Surrogate-model predictions

Within ML-r2SCAN+rVV10, the Mg (0001) (P63/mmc)/CdP2 (100) (Pna21) interface (remark: this method failed a lab check: work of separation) is found to have an interfacial work of separation of 0.9 J m⁻².